Machine-learning estimates, not calculations

β-Si3N4, Mg on Si's site next to Y on Si's site
functional: surrogate HSE06
charge-conserving binding energy for Mg_Si(-1) + Y_Si(-1) → Mg_Si–Y_Si(-2): -0.07 eV